formula  space group  theory  remark  result
Mg₄SiGeO₈  P3̄m1  ML-r²SCAN  -  ΔHf -2.72 eV atom⁻¹
amorphous 27.4Al₂O₃·51SiO₂·21.7SrO  -  an ML model of a learned potential  -  density 2.88 g/cm^3
CsK₂CoO₂  I4/mmm  ML-r2SCANh  -  ε_inf 3.39
TiSbAs₃Pt₃O₁₆  Pmm2  ML-r²SCAN  without LO-TO splitting  ω_max(Γ) 849 cm-1
NiAl(110) on YPO4(100) (zircon structure)  -  ML-r2SCAN+rVV10 with HSE06 band edges  -  φBn 3.42 eV
La₃HoS₆  P2₁/m  ML-r2SCAN+rVV10  -  isotope-pure κph at T = 300 K, averaged over directions (BTE, r2SCAN) 2.83 W m-1 K-1
HfTiP(001) slab  I4/mmm  ML-r²SCAN  -  ΔE_H* (r2SCAN) -0.77 eV
Rb₃AuO(110) [Pm3̄m]/BiTaO₄(010) [Pnna] interface  -  ML-r2SCAN+rVV10 with HSE06 band edges  -  ΔEv (film relative to the substrate) 1.78 eV
amorphous 34.3La₂O₃·57.1HfO₂·8.6Al₂O₃  -  ML-r²SCAN  a learned potential made the glass  εs 21.0
Ag(111) on a monazite-structured LaPO₄(010) substrate  -  ML-r2SCAN+rVV10 with HSE06 band edges  -  φBn 3.60 eV
ZnF₂(110) [P4₂/mnm]/MgGeP₂(001) [I4̄2d] interface  -  ML-r2SCAN+rVV10 with HSE06 band edges  -  ΔEv (film relative to the substrate) -4.06 eV
V(110) on Pd-ended PdCoO2(0001) (delafossite structure)  -  ML-r2SCAN+rVV10  this method failed a lab check  W_sep 6.11 J/m^2
CuGaO₂(011̄2) [R3̄m]/ZnGa₂O₄(111) [Fd3̄m] interface  -  ML-r2SCAN+rVV10 with HSE06 band edges  -  ΔEv (film relative to the substrate) 1.30 eV
C₁₀H₁₅N₃O₂(111̄) slab  P2/c  ML-r²SCAN  -  γ_surf 0.09 J/m^2
Pb(111) on a rhombohedral trifluoride-structured AlF₃(101̄0) substrate  -  ML-r2SCAN+rVV10 with HSE06 band edges  -  φBn 1.60 eV
LaY2Se3  Immm  ML-r2SCAN+rVV10  -  shear modulus μ 37.0 GPa